Estimates, from a fitted model

compound | ML-estimated thermal conductivity [W/(m K)]
Yb2Be2SiO7 5.3
PrScSb 5.4
Zr0.9Y0.1O1.926 2.9
CdTe2H2O4 1.4
CsTlSe2 0.48
Sc(BO2)3 17
Cu3NbS3.7Se0.3 3.2
CeSbS2O 0.9